However they are worded, all statements below give machine-learned estimates of the named method's results, not calculations or measurements. Some random noise has been added.

Method: ML-HSE06; property: binding energy E$_b$ (energy released on pairing) for neutral defects; structure: Re on Si's site next to interstitial Fe in zinc-blende SiGe (F-43m, an ordered alloy); value: about 2.0 eV.
With exchange and correlation described by ML-HSE06, the incremental interstitial binding energy for the complex formed when interstitial Cr joins a complex of one vacancy and four Te on adjoining lattice sites in elemental silicon-I (remark: all defects neutral) is -0.04 eV.
We consider the complex formed by a tungsten substitutional on silicon and a cadmium substitutional on germanium in zincblende Si0.5Ge0.5 (an ordered alloy), for which the ML-HSE06 E_bind (isolated defects minus complex) for neutral defects is 0.2 eV.
If ML-HSE06 is used for the Li_i defect bound to a vacancy whose nearest neighbours include two Sn in silicon-I (remark: all defects neutral), the resulting incremental interstitial binding energy is 0.97 eV.
Within ML-HSE06, the attachment energy (one extra neutral interstitial joining a neutral cluster, positive if bound) for the Ag_i defect attached to the dopant-decorated vacancy S3V in α-Ge comes to 3.0 eV.
If you need the complex binding energy for neutral pair from neutral constituents (positive means attraction) for the (Cu_Si–Mn_i) defect complex in Si, ML-HSE06 gives 2.35 eV.
Estimated complex binding energy (> 0 is attractive) for neutral pair from neutral constituents for N_Si-F_i in zinc-blende Si0.5Ge0.5 (chemically ordered alloy) (ML-HSE06): 1.57 eV.
The binding energy (neutral defects, positive means attraction) obtained with ML-HSE06 for a nitrogen–zirconium defect pair (N_Si–Zr_i) in zinc blende Si0.5Ge0.5 (ordered alloy phase) is 2.4 eV.
The ML-HSE06 value of the binding energy (> 0 is attractive) for neutral defects for a Hf interstitial defect adjacent to a Cr substitutional in Si is about 2.4 eV.
Method: ML-HSE06; property: binding energy (positive if they attract) (between neutral defects); structure: Sn on Ge's site next to interstitial C in zinc-blende SiGe (F-43m, an ordered alloy); value: about 0.49 eV.
Within the ML-HSE06 approximation, the trap binding energy (last interstitial only, all species neutral, positive if trapped) for a complex of one vacancy and three Te on adjoining lattice sites in diamond-cubic Ge after capturing interstitial Cr takes the value about 1.8 eV.
When a Na–Co defect pair (Naᵢ–Coᵢ) in diamond-cubic Ge (Fd3̄m, no. 227) is treated with ML-HSE06, the E_bind (positive if bound) for neutral pair from neutral constituents is 1.27 eV.
The binding energy (positive if they attract) (between neutral defects) that ML-HSE06 assigns to C on Si's site next to S on Si's site in diamond cubic Si (Fd-3m) is 1.0 eV.
If ML-HSE06 is used for the Zr–Zn complex (Zr_Ge–Zn_i) in germanium, the resulting pairing energy for neutral pair from neutral constituents (positive means attraction) is about 3.02 eV.
The pairing energy (neutral defects, isolated defects minus complex) that ML-HSE06 assigns to a complex of a Bi-for-Si substitution and the N interstitial in zinc-blende SiGe (F$\bar{4}$3m, ordered alloy) is 0.7 eV.
System: O at an interstitial site added to a single GeV defect in diamond cubic Si (Fd-3m); functional: ML-HSE06; attachment energy (one extra neutral interstitial joining a neutral cluster, positive if bound): 2.6 eV.
ML-HSE06 puts the total binding energy (energy released on assembling the neutral cluster from isolated neutral defects) for a cluster of one N and two S substituted next to a vacancy in diamond cubic Si (Fd-3m, #227) at 8.0 eV.
In the case of a single Sn2AlV defect in diamond-cubic germanium (#227), the total binding energy (neutral cluster relative to all its separate neutral parts, positive if bound) from ML-HSE06 is about 1.91 eV.
